Learned estimates of DFT results for real and hypothetical materials:

When La(001) deposited on Al2O3(11−20) (corundum structure) is calculated with ML-r²SCAN+rVV10 (remark: this method failed a lab check), the W_sep is 1.73 J m⁻². When amorphous Nb-Sn-O (cation ratio Nb:Sn = 75:25) is calculated with ML-r²SCAN+rVV10 (remark: a learned potential made the glass), the mass per unit volume is 4.71 g/cc. We ran ML-DFT-r2SCAN on SrZn3Se3O10 [C2/c] (at 300 K) and found that its k_L (no isotope scattering) is 1.47 W/m-K. When amorphous As16Ge11Nb8Se65 is calculated with ML-r²SCAN+rVV10 (remark: a learned potential made the glass), the mass per unit volume is 4.35 g/cc. When AlNiGa2 [P4/mmm] is calculated with ML-DFT-r2SCAN, the predicted band-gap energy is 0.00 eV. We ran ML-DFT-r2SCAN on the PtZr3 (1 0 2) surface [Pmmn] and found that its workfunction is 3.61 eV. We ran ML-HSE06+SOC on the In0.3125Al0.6875As0.5P0.5–Si0.0625Ge0.84375Sn0.09375 heterointerface, pseudomorphic on Ge(110) (remark: this method failed a lab check) and found that its conduction-band offset (Si0.0625Ge0.84375Sn0.09375 minus In0.3125Al0.6875As0.5P0.5) is -0.18 eV. When Au alloyed with Ti (T = 650 K) is calculated with ML-DFT-r2SCAN, the grain-boundary segregation free energy ΔG_seg is -0.13 eV. When the Al0.9375In0.0625Sb–InAs0.6875P0.0625Sb0.25 heterointerface, pseudomorphic on GaSb(110) is calculated with ML-HSE06+SOC (remark: this method failed a lab check), the valence-band offset (In0.0625Al0.9375Sb minus InAs0.6875P0.0625Sb0.25) is 0.02 eV. We ran ML-r²SCAN+rVV10 on monoclinic ZrO2(110) with a tetragonal Cu2ZnGeSe4(101) overlayer (remark: this method failed a lab check) and found that its W_sep is 0.88 J m⁻². We ran ML-r²SCAN+rVV10 on cubic KHgF3(100) with a cubic NbN(100) overlayer (remark: this method failed a lab check) and found that its W_sep is 3.11 J m⁻². When Sr2CaTeO6 [Fm-3m] is calculated with ML-r²SCANh, the ε(0) is 20.1. When Tb3Si2O6Cl5 [C2/m] is calculated with ML-DFT-r2SCAN, the ε(0) is 8.0. When Ir alloyed with C (T = 400 K) is calculated with ML-DFT-r2SCAN, the grain-boundary segregation free energy ΔG_seg is -1.24 eV. We ran an ML model of a dielectric-dependent hybrid+SOC on the LaScO3–SrHfO3 heterointerface, pseudomorphic on Ba0.5Sr0.5ZrO3(001) (remark: this method failed a lab check) and found that its valence-band offset (LaScO3 minus SrHfO3) is 0.53 eV. We ran ML-r²SCAN+rVV10 on 2L-V2Te6I (remark: this method failed a lab check) and found that its work of separation W_sep is 0.312 J m⁻².